Q: What does ML-DFT (r2SCAN) give for B2Te3 in P61?
A: The bulk modulus K is 37.1 GPa.

Q: What does ML-DFT (r2SCAN) give for Ca2Cs3F18Lu3Zn in P-3m1?
A: The hole effective mass is 21.9 m_e.

Task: estimate the ML-DFT (r2SCAN) result for a neutral N vacancy in PrNbN2 in Pnma (N-rich).
Answer: formation energy 3.00 eV

Q: What does an ML model of a dielectric-dependent hybrid + SOC give for the BaHf0.25Ge0.75O3/YGa0.25Lu0.75O3 heterojunction grown on LaScO3(001) (remark: this method failed a lab check)?
A: The valence-band edge of BaHf0.25Ge0.75O3 above that of YGa0.25Lu0.75O3 is -0.43 eV.

Task: estimate the ML-DFT (r2SCAN) result for Cl6Hg6O7SeTe in Cc.
Answer: ion-clamped dielectric constant 4.39

Q: What does ML-r²SCAN and r²SCAN+rVV10 give for Ag2In2SeTe3 in C2?
A: The static dielectric constant ε_0 is 12.2.

Q: What does ML-r²SCAN with HSE06 band edges give for Ti2Pd3 on AlGaAs2(110) (remark: this method failed a lab check)?
A: The E_c − E_F at the interface is 0.83 eV.

Q: What does ML-r²SCAN+rVV10 with HSE06 band edges give for WO3(001) covered by Tl(0001)?
A: The E_c − E_F at the interface is 0.28 eV.